These calculated values have been blurred a little, so none is exact

## HfO2 (#29), Si_{Hf}-Y_{Hf} complex
approximate HSE06 results
remark: the host may rearrange around Si_Hf–Y_Hf(+1)
transition level above valence band (+1/0): 0.51 eV